At the ML-r²SCAN level, the (100) surface of RhSbS3 (Pnma) shows an ionization energy of 5.29 eV.

According to ML-r²SCAN+D4, Th<sub>2</sub>GeAsSe<sub>5</sub>S(11-20) surface (P31c, No. 159) has an ionization energy of 5.24 eV.